| Formula | Method | Remark | Result |
|---|---|---|---|
| junction between AlP₀.₁₂₅As₀.₈₇₅ and AlAs on In₀.₃₁₂₅Ga₀.₆₈₇₅As(110) | ML-HSE06 + SOC | this method failed a lab check | valence band offset of AlAs₀.₈₇₅P₀.₁₂₅ with respect to AlAs -0.03 eV |
| Al0.1875Ga0.8125As0.9375Sb0.0625/GaAs on In0.25Al0.75As(001) | ML-HSE06 + SOC | this method failed a lab check | valence band offset of Al₀.₁₈₇₅Ga₀.₈₁₂₅As₀.₉₃₇₅Sb₀.₀₆₂₅ with respect to GaAs -0.05 eV |
| junction between Hg₀.₄₃₇₅Cd₀.₂₅Mg₀.₃₁₂₅Te and HgTe on MgSe₀.₂₅Te₀.₇₅(110) | ML-HSE06 + SOC | this method failed a lab check | valence band offset of Hg₀.₄₃₇₅Cd₀.₂₅Mg₀.₃₁₂₅Te with respect to HgTe -0.41 eV |
| junction between In₀.₈₇₅Al₀.₁₂₅As₀.₄₃₇₅Sb₀.₅₆₂₅ and Al₀.₆₈₇₅Ga₀.₃₁₂₅As₀.₅Sb₀.₅ on InAs(001) | ML-HSE06 + SOC | this method failed a lab check | valence band offset of In₀.₈₇₅Al₀.₁₂₅As₀.₄₃₇₅Sb₀.₅₆₂₅ with respect to Al₀.₆₈₇₅Ga₀.₃₁₂₅As₀.₅Sb₀.₅ 0.33 eV |
| junction between Ga₀.₅₆₂₅Al₀.₄₃₇₅Sb and Ge₀.₅₃₁₂₅Si₀.₄₆₈₇₅ on GaAs₀.₇₅P₀.₂₅(001) | ML-HSE06 + SOC | this method failed a lab check | valence band offset of Al₀.₄₃₇₅Ga₀.₅₆₂₅Sb with respect to Si₀.₄₆₈₇₅Ge₀.₅₃₁₂₅ 0.77 eV |
| Al0.625Ga0.375N/ZnO on GaN(0001) | ML-HSE06 + SOC | this method failed a lab check | valence band offset of Al₀.₆₂₅Ga₀.₃₇₅N with respect to ZnO -0.45 eV |
| Hg0.5625Cd0.4375S0.625Se0.375/In0.625Al0.3125Ga0.0625P on GaP(110) | ML-HSE06 + SOC | this method failed a lab check | valence band offset of Hg₀.₅₆₂₅Cd₀.₄₃₇₅S₀.₆₂₅Se₀.₃₇₅ with respect to In₀.₆₂₅Al₀.₃₁₂₅Ga₀.₀₆₂₅P 0.04 eV |
| junction between Ge₀.₀₃₁₂₅Si₀.₉₆₈₇₅ and ZnSe₀.₆₂₅S₀.₃₇₅ on Ge(110) | ML-HSE06 + SOC | this method failed a lab check | valence band offset of Si₀.₉₆₈₇₅Ge₀.₀₃₁₂₅ with respect to ZnS₀.₃₇₅Se₀.₆₂₅ 1.07 eV |
| junction between CdSe₀.₁₈₇₅S₀.₈₁₂₅ and In₀.₅Ga₀.₅As₀.₈₇₅Sb₀.₁₂₅ on ZnSe₀.₃₁₂₅Te₀.₆₈₇₅(110) | ML-HSE06 + SOC | this method failed a lab check | valence band offset of CdS₀.₈₁₂₅Se₀.₁₈₇₅ with respect to In₀.₅Ga₀.₅As₀.₈₇₅Sb₀.₁₂₅ -1.41 eV |
| junction between AlSb₀.₅As₀.₅ and Cd₀.₇₅Hg₀.₂₅S on InP(001) | ML-HSE06 + SOC | this method failed a lab check | valence band offset of AlAs₀.₅Sb₀.₅ with respect to Hg₀.₂₅Cd₀.₇₅S 1.20 eV |
| In0.5625Al0.4375As0.4375P0.5625/GaAs0.6875P0.3125 on GaAs(001) | ML-HSE06 + SOC | this method failed a lab check | valence band offset of In₀.₅₆₂₅Al₀.₄₃₇₅As₀.₄₃₇₅P₀.₅₆₂₅ with respect to GaAs₀.₆₈₇₅P₀.₃₁₂₅ -0.28 eV |
| In0.125Al0.25Ga0.625Sb/Al0.5Ga0.5As0.25Sb0.75 on GaSb(001) | ML-HSE06 + SOC | this method failed a lab check | valence band offset of In₀.₁₂₅Al₀.₂₅Ga₀.₆₂₅Sb with respect to Al₀.₅Ga₀.₅As₀.₂₅Sb₀.₇₅ 0.22 eV |
| junction between Ga₀.₄₃₇₅Al₀.₅₆₂₅P and AlP on Al₀.₈₁₂₅Ga₀.₁₈₇₅P(001) | ML-HSE06 + SOC | this method failed a lab check | valence band offset of Al₀.₅₆₂₅Ga₀.₄₃₇₅P with respect to AlP 0.27 eV |
| junction between Ga₀.₁₈₇₅In₀.₈₁₂₅As and Al₀.₃₁₂₅Ga₀.₆₈₇₅As₀.₄₃₇₅Sb₀.₅₆₂₅ on GaSb(001) | ML-HSE06 + SOC | this method failed a lab check | valence band offset of In₀.₈₁₂₅Ga₀.₁₈₇₅As with respect to Al₀.₃₁₂₅Ga₀.₆₈₇₅As₀.₄₃₇₅Sb₀.₅₆₂₅ -0.27 eV |
| junction between In₀.₁₂₅Ga₀.₈₇₅As₀.₄₃₇₅Sb₀.₅₆₂₅ and Ga₀.₈₁₂₅In₀.₁₈₇₅Sb on GaSb(001) | ML-HSE06 + SOC | this method failed a lab check | valence band offset of In₀.₁₂₅Ga₀.₈₇₅As₀.₄₃₇₅Sb₀.₅₆₂₅ with respect to In₀.₁₈₇₅Ga₀.₈₁₂₅Sb -0.17 eV |
| junction between ZnSe₀.₂₅S₀.₇₅ and Mg₀.₇₅Hg₀.₂₅S on Zn₀.₉₃₇₅Cd₀.₀₆₂₅S(110) | ML-HSE06 + SOC | this method failed a lab check | valence band offset of ZnS₀.₇₅Se₀.₂₅ with respect to Hg₀.₂₅Mg₀.₇₅S 0.36 eV |
| junction between Ga₀.₂₅In₀.₇₅Sb and In₀.₄₃₇₅Al₀.₂₅Ga₀.₃₁₂₅As₀.₄₃₇₅Sb₀.₅₆₂₅ on Ge(110) | ML-HSE06 + SOC | this method failed a lab check | valence band offset of In₀.₇₅Ga₀.₂₅Sb with respect to In₀.₄₃₇₅Al₀.₂₅Ga₀.₃₁₂₅As₀.₄₃₇₅Sb₀.₅₆₂₅ 0.65 eV |
| junction between In₀.₄₃₇₅Ga₀.₅₆₂₅As₀.₁₈₇₅P₀.₈₁₂₅ and InP on InP(001) | ML-HSE06 + SOC | this method failed a lab check | valence band offset of In₀.₄₃₇₅Ga₀.₅₆₂₅As₀.₁₈₇₅P₀.₈₁₂₅ with respect to InP 0.27 eV |
| junction between Ga₀.₅₆₂₅Al₀.₄₃₇₅Sb and In₀.₂₅Ga₀.₇₅As₀.₇₅Sb₀.₂₅ on InAs(001) | ML-HSE06 + SOC | this method failed a lab check | valence band offset of Al₀.₄₃₇₅Ga₀.₅₆₂₅Sb with respect to In₀.₂₅Ga₀.₇₅As₀.₇₅Sb₀.₂₅ 0.04 eV |
| junction between Al₀.₂₅Ga₀.₇₅As₀.₅P₀.₅ and Zn₀.₅Hg₀.₅S on GaAs(110) | ML-HSE06 + SOC | this method failed a lab check | valence band offset of Al₀.₂₅Ga₀.₇₅As₀.₅P₀.₅ with respect to Hg₀.₅Zn₀.₅S 0.75 eV |
| junction between Ga₀.₇₅In₀.₂₅As and In₀.₅Al₀.₃₁₂₅Ga₀.₁₈₇₅As on InP₀.₉₃₇₅Sb₀.₀₆₂₅(001) | ML-HSE06 + SOC | this method failed a lab check | valence band offset of In₀.₂₅Ga₀.₇₅As with respect to In₀.₅Al₀.₃₁₂₅Ga₀.₁₈₇₅As 0.27 eV |
| junction between AlSb₀.₂₅P₀.₇₅ and In₀.₀₆₂₅Ga₀.₉₃₇₅As₀.₆₈₇₅P₀.₃₁₂₅ on Si₀.₂₅Ge₀.₇₅(110) | ML-HSE06 + SOC | this method failed a lab check | valence band offset of AlP₀.₇₅Sb₀.₂₅ with respect to In₀.₀₆₂₅Ga₀.₉₃₇₅As₀.₆₈₇₅P₀.₃₁₂₅ -0.20 eV |
| junction between MgSe₀.₀₆₂₅S₀.₉₃₇₅ and AlSb on AlSb(001) | ML-HSE06 + SOC | this method failed a lab check | valence band offset of MgS₀.₉₃₇₅Se₀.₀₆₂₅ with respect to AlSb -2.15 eV |
| junction between Ga₀.₃₁₂₅Al₀.₆₈₇₅N and Al₀.₇₅In₀.₂₅N on AlN(0001) | ML-HSE06 + SOC | this method failed a lab check | valence band offset of Al₀.₆₈₇₅Ga₀.₃₁₂₅N with respect to In₀.₂₅Al₀.₇₅N -0.48 eV |
| junction between Mg₀.₅₆₂₅Hg₀.₄₃₇₅Te and Hg₀.₃₇₅Cd₀.₆₂₅Se₀.₅₆₂₅Te₀.₄₃₇₅ on Al₀.₇₅Ga₀.₂₅Sb(001) | ML-HSE06 + SOC | this method failed a lab check | valence band offset of Hg₀.₄₃₇₅Mg₀.₅₆₂₅Te with respect to Hg₀.₃₇₅Cd₀.₆₂₅Se₀.₅₆₂₅Te₀.₄₃₇₅ 0.06 eV |
| GaAs0.125Sb0.875/AlAs0.375P0.625 on Ge(110) | ML-HSE06 + SOC | this method failed a lab check | valence band offset of GaAs₀.₁₂₅Sb₀.₈₇₅ with respect to AlAs₀.₃₇₅P₀.₆₂₅ 1.87 eV |
| junction between Al₀.₃₇₅In₀.₆₂₅P and Ga₀.₃₇₅Al₀.₆₂₅As on InP(110) | ML-HSE06 + SOC | this method failed a lab check | valence band offset of In₀.₆₂₅Al₀.₃₇₅P with respect to Al₀.₆₂₅Ga₀.₃₇₅As -0.35 eV |
| junction between Zn₀.₈₁₂₅Hg₀.₁₈₇₅Se and Al₀.₁₈₇₅Ga₀.₈₁₂₅As₀.₈₇₅P₀.₁₂₅ on InP(110) | ML-HSE06 + SOC | this method failed a lab check | valence band offset of Hg₀.₁₈₇₅Zn₀.₈₁₂₅Se with respect to Al₀.₁₈₇₅Ga₀.₈₁₂₅As₀.₈₇₅P₀.₁₂₅ -0.67 eV |
| junction between Al₀.₂₅Ga₀.₇₅As₀.₃₇₅P₀.₆₂₅ and Al₀.₇₅In₀.₂₅As on GaAs(001) | ML-HSE06 + SOC | this method failed a lab check | valence band offset of Al₀.₂₅Ga₀.₇₅As₀.₃₇₅P₀.₆₂₅ with respect to In₀.₂₅Al₀.₇₅As 0.00 eV |
| In0.6875Ga0.3125As0.125P0.875/GaAs0.875P0.125 on GaAs(001) | ML-HSE06 + SOC | this method failed a lab check | valence band offset of In₀.₆₈₇₅Ga₀.₃₁₂₅As₀.₁₂₅P₀.₈₇₅ with respect to GaAs₀.₈₇₅P₀.₁₂₅ -0.25 eV |
| In0.8125Ga0.1875As/In0.8125Ga0.1875As0.75P0.25 on GaSb(001) | ML-HSE06 + SOC | this method failed a lab check | valence band offset of In₀.₈₁₂₅Ga₀.₁₈₇₅As with respect to In₀.₈₁₂₅Ga₀.₁₈₇₅As₀.₇₅P₀.₂₅ 0.04 eV |
| junction between Si₀.₄₃₇₅Ge₀.₅₃₁₂₅Sn₀.₀₃₁₂₅ and Ge₀.₂₅Si₀.₇₅ on Si₀.₀₃₁₂₅Ge₀.₉₆₈₇₅(110) | ML-HSE06 + SOC | this method failed a lab check | valence band offset of Si₀.₄₃₇₅Ge₀.₅₃₁₂₅Sn₀.₀₃₁₂₅ with respect to Si₀.₇₅Ge₀.₂₅ 0.18 eV |